Properties predicted by machine learning for possibly hypothetical materials:

[ML-r2SCAN meta-GGA] YRhCuIn2 [I-4m2]: plasma frequency ωp = 5.15 eV
[ML-r2SCAN meta-GGA] Sc6Al2C [Fm-3m]: orientation-averaged linear expansion coefficient α(300 K) = 9.3 10⁻⁶/K
[ML-r2SCAN meta-GGA] K2NiF4 [Pbam]: CBM effective mass = 13.4 mₑ
[ML-r²SCAN with HSE06's shift] amorphous Ti/Sn-doped HfO2 (14 cation % Ti and 6 cation % Sn) (remark: a learned potential made the glass; this method failed a lab check): estimated Tauc optical gap = 4.31 eV